Estimates from a network trained on simulations for real and hypothetical materials:

1. amorphous Co93Zr7: ML-r2SCAN (remark: a learned potential made the glass) density 8.69 g/cm³
2. PdSeO3 in P21/m, O vacancy: ML-HSE06 (remark: further charges may be stable) transition level above valence band (0/-1) 2.39 eV